Neural-network predictions for known or invented materials.

[ML-DFT (r2SCAN)] amorphous Si20.5Al14.2Sr7.1O35.5N22.7 (remark: a learned potential made the glass): static relative permittivity εr = 8.8
[ML-DFT (r2SCAN)] amorphous Si29.4Hf9.8O25.5N35.3 (remark: a learned potential made the glass): static relative permittivity εr = 10.0
[ML-DFT (r2SCAN)] amorphous Si20.5Y9.3Zr8.9O38N23.3 (remark: a learned potential made the glass): static relative permittivity εr = 13.9
[ML-DFT (r2SCAN)] amorphous Si33Zr26La24Ta17 oxide (remark: a learned potential made the glass): static relative permittivity εr = 15.2